All results below come from a machine-learned surrogate that estimates what the named method would give; none is a calculation or measurement. Some random noise has been added.

The predicted segregation energy (best interface site versus semiconductor bulk, negative values favour pile-up) for interstitial sodium at the Si(110) face beneath a layer of CoSi (FeSi type) (remark: an idealized interface), using surrogate r²SCAN, is -2.27 eV.
Q: What is the surrogate r²SCAN relaxed interfacial work of separation for the Pt(001)/Pd-terminated PdCoO2(0001) (delafossite type) junction incorporating 1/4 ML of nitrogen (remark: not checked against measurements)? A: 2.9 J m-2.
In the case of the ZrPt3 (relaxed from COD 1522858)/Ge(110) heterointerface hosting gallium on a host lattice site (remark: an idealized interface), the segregation energy (best interface site versus semiconductor bulk, negative values favour pile-up) from surrogate r²SCAN is -0.8 eV.
The value we adopt for the surrogate HSE06 binding energy (positive if they attract) (between neutral defects) of the Al_Ge-S_Ge complex in zinc-blende Si0.5Ge0.5 (ordered alloy) is 1.31 eV.
The entry for an Al–Ti defect pair (Al_i–Ti_In) in CuAu-I ordered InGaAs2 (P-4m2, ordered alloy structure) records the surrogate HSE06 binding energy (positive if they attract) (between neutral defects) as about 0.4 eV.
We report the surrogate HSE06 binding energy (positive if they attract) (between neutral defects) for Pt on In's site next to interstitial Hf in bixbyite In2O3 (Ia-3) as about 1.1 eV.
Modelling the O_i defect located at the Si(001)/a-Ga0.9Al0.1O1.5 boundary (remark: an idealized interface; a learned potential made the glass) with surrogate r²SCAN, one finds that the segregation energy (final minus initial energy as the dopant leaves the semiconductor interior for the best interface site) is -1.9 eV.
In surrogate r²SCAN, the segregation energy per atom (most stable interface position minus a position inside the semiconductor) associated with interstitial palladium where a-Ba0.8La0.2O1.1 meets Si(001) (remark: an idealized interface; a learned potential made the glass) is -0.2 eV.
Checked the surrogate HSE06 pairing energy (positive means attraction) for neutral pair from neutral constituents for a pair made of a substitutional B dopant and a substitutional Al dopant in diamond cubic Si (Fd-3m) and got 0.6 eV.
[surrogate HSE06] The binding energy (neutral defects, positive if bound) for the antimony-manganese pair (Sb_Cd–Mn_i) in CdTe (cadmium telluride) is 1.9 eV.
Modelling a nearest-neighbor Ti_i–Nb_i pair in rutile TiO2 (P42/mnm, #136) with surrogate HSE06, one finds that the pair binding energy (neutral defects, energy cost of separating the pair) is -0.88 eV.
For a system consisting of the chlorine interstitial at the buried interface of CaSi (CrB type)-covered Ge(001) (remark: an idealized interface), the surrogate r²SCAN segregation energy (energy change on moving the dopant from inside the semiconductor to its most stable interface site) is -4.33 eV.
In the surrogate r²SCAN description of the Sn(100)-on-Mo5Si3(101) (W5Si3 type) interface carrying 5.8e14 oxygen atoms per square centimetre (remark: not checked against measurements), the interfacial work of separation is 1.15 J m-2.
The surrogate HSE06 data give the binding energy (neutral defects, isolated defects minus complex) for the complex formed by an interstitial gold atom and a boron-for-silicon substitution in zincblende Si₀.₅Ge₀.₅ (ordered alloy structure) as 0.9 eV.
This section concerns sulfur occupying one Si site at the junction of Ti2In5 and SiGe(001) (remark: an idealized interface), whose interfacial segregation energy (energy at the preferred interface site, taking the semiconductor interior as zero) in surrogate r²SCAN is about -3.14 eV.
